# Learned estimates of DFT results for real and hypothetical materials

With ML-r²SCAN, we obtain for a neutral vacant scandium site (Va_{Sc}) in Ba4Sc3Se8 in I4/mmm, tetragonal (scandium-rich environment) a ΔE_f of 1.59 eV.
Calculations on amorphous La79Ta21 oxide with ML-r2SCAN+rVV10 (remark: a learned potential made the glass) yield an elastic modulus (E) of 83 GPa.
With ML-r²SCAN, we obtain for Al4Ni3U in Pmm2, orthorhombic a free-carrier plasma frequency of 2.72 eV.
Calculations on the (11-1) surface of C4H8Cl2O in C2/c with ML-r2SCAN+U yield an ionization potential of 6.46 eV.
With ML-DD-r2SCANH with spin-orbit coupling, we obtain for LiGaSiO4 in Imma, orthorhombic an estimated E_gap of 8.09 eV.
With ML-r²SCAN, we obtain for largely disordered LaTl/a-Al2O3 (remark: a learned potential made the glass) an unrelaxed W_sep of 2.82 J/m2.
With ML-r2SCAN+rVV10, we obtain for a neutral Na vacancy in Na2MnS2 in Ibam (Na-rich) a ΔE_f of 2.65 eV.
Calculations on SmCaO3 in Pnma with ML-r2SCAN+U yield an incompressibility of 114 GPa.
With ML-r2SCAN+rVV10, we obtain for non-crystalline Al0.4Ta0.4Hf0.13Zr0.07O2 (remark: a learned potential made the glass) a ΔE_form of -3.22 eV atom⁻¹.
Calculations on Pm-3m LuPd(110) on F-43m GaP(110) with ML-r2SCAN+rVV10 with HSE06 band edges (remark: this method failed a lab check) yield an E_c − E_F at the interface of 1.10 eV.
With ML-r2SCAN+D3, we obtain for amorphous Sb17Si13As10Te41Se19 (remark: a learned potential made the glass) an energy of formation per atom of -0.06 eV atom⁻¹.
Calculations on ZrRhSi in P21/m, monoclinic with ML-r²SCAN yield a free-carrier plasma frequency of 3.01 eV.